Properties predicted by machine learning for possibly hypothetical materials.

Within ML-r2SCAN meta-GGA, RbNaCoMnSe3 (Cmc21) is found to have a plasma frequency of 0.69 eV.
MnV3O8 (Cm) (at 300 K) was studied in ML-r²SCAN+U, where its monoisotopic lattice thermal conductivity equals 4.4 W/(m·K).